1. Cu37Ga9Si4 in C2/c, monoclinic, neutral V_Ga defect, Ga-rich: ML-r²SCAN defect formation energy 1.0 eV
2. MoSr3O6 in P2_1/c, monoclinic, neutral V_Sr defect, Sr-rich: ML-r²SCAN defect formation energy 8.2 eV
3. Mn4GaAg in P-1, neutral Mn vacancy, Mn-rich: ML-r²SCAN defect formation energy 0.9 eV
4. HfSb4O in P-62c, hexagonal, neutral V_O defect, O-rich: ML-r²SCAN defect formation energy 5.2 eV
5. Ti4LaCa3N8 in Cmm2, orthorhombic, neutral V_N defect, N-rich: ML-r²SCAN defect formation energy 3.5 eV
6. Nb2CaSr3O9 in P2_1/c, monoclinic, neutral V_Sr defect, Sr-rich: ML-r²SCAN defect formation energy 9.4 eV
7. Pb2CuNa in Cmcm, orthorhombic, neutral V_Na defect, Na-rich: ML-r²SCAN defect formation energy 0.8 eV
8. Ti3VN4 in Pm-3m, neutral N vacancy, N-rich: ML-r²SCAN defect formation energy 2.9 eV
9. LaIn3Al2 in P63/mmc, neutral Al vacancy, Al-rich: ML-r²SCAN defect formation energy 0.3 eV
10. Ir5Fe6 in Ibam, orthorhombic, neutral V_Fe defect, Fe-rich: ML-r²SCAN defect formation energy 1.7 eV
11. SiSe2O6 in P2_1/c, monoclinic, neutral V_O defect, O-rich: ML-r²SCAN defect formation energy 3.1 eV
12. ScAl in Pm-3m, neutral Al vacancy, Al-rich: ML-r²SCAN defect formation energy 1.4 eV
13. GaPt5Al2B2 in P4/mbm, tetragonal, neutral V_Al defect, Al-rich: ML-r²SCAN defect formation energy 0.8 eV
14. In2IrY in Fm-3m, cubic, neutral V_Y defect, Y-rich: ML-r²SCAN defect formation energy 1.4 eV
15. Mg3Y2Ge3O12 in I4_1/acd, tetragonal, neutral V_O defect, O-rich: ML-r²SCAN defect formation energy 4.4 eV
16. CoFe3 in P4/nmm, tetragonal, neutral V_Co defect, Co-rich: ML-r²SCAN defect formation energy 2.4 eV
17. Nb3LaO8 in Pmma, orthorhombic, neutral V_O defect, O-rich: ML-r²SCAN defect formation energy 5.5 eV
18. Cu2HgGeTe4 in I-42m, neutral Ge vacancy, Ge-rich: ML-r²SCAN+rVV10 defect formation energy 1.5 eV
19. Sn2SiO6 in C2/c, neutral O vacancy, O-rich: ML-r²SCAN defect formation energy 3.0 eV
20. CaLaP2 in C2/m, neutral P vacancy, P-rich: ML-r²SCAN defect formation energy 1.8 eV
21. AuPS3 in C2/m, monoclinic, neutral V_S defect, S-rich: ML-r²SCAN defect formation energy 0.9 eV
22. Pt2PdBa in R-3m, rhombohedral, neutral V_Pd defect, Pd-rich: ML-GGA-PBEsol defect formation energy 0.7 eV
23. ScTlSeS in R3m, rhombohedral, neutral V_Sc defect, Sc-rich: ML-r²SCAN defect formation energy 6.4 eV
24. BeZnPN3 in Cc, monoclinic, neutral V_N defect, N-rich: ML-r²SCAN defect formation energy 4.2 eV
25. HgInGaS4 in I-4, neutral In vacancy, In-rich: ML-r²SCAN+rVV10 defect formation energy 4.5 eV
26. inverse spinel In2CdS4 in Imma, orthorhombic, neutral V_S defect, S-rich: ML-r²SCAN defect formation energy 2.1 eV
27. Li4NiGeO6 in C2, neutral Ge vacancy, Ge-rich: ML-r²SCAN defect formation energy 9.3 eV
28. Au3RuP3 in Pmn2_1, orthorhombic, neutral V_P defect, P-rich: ML-r²SCAN defect formation energy 1.8 eV
29. Ta3GeTe3S3 in P-42m, neutral S vacancy, S-rich: ML-r²SCAN defect formation energy 3.5 eV
30. Ce2N2Se in P-3m1, trigonal, neutral V_N defect, N-rich: ML-r²SCAN defect formation energy 1.9 eV
31. Mo2CuTmO8 in C2/m, monoclinic, neutral V_Tm defect, Tm-rich: ML-r²SCAN defect formation energy 9.1 eV
32. Sr2IrGa6 in P-3m1, neutral Ir vacancy, Ir-rich: ML-r²SCAN defect formation energy 1.8 eV